compound	space group	functional	remark	result
AlCoPt	Pm, No. 6	ML-GGA-PBEsol	-	resistivity at 300 K 19.0 μΩ cm
Ga0.0625In0.9375As–Al0.5In0.5As heterointerface on In0.8125Ga0.1875P(001)	-	ML-HSE06 with spin–orbit coupling	this method failed a lab check	electron barrier from the first layer into the second 0.71 eV
amorphous Ti60B29Hf11 oxide	-	ML-r²SCAN with HSE06's shift	a learned potential made the glass; this method failed a lab check	predicted Tauc gap 4.14 eV
oxygen in molybdenum at 450 K	-	ML-r²SCAN	-	free energy of segregation to grain boundaries -2.68 eV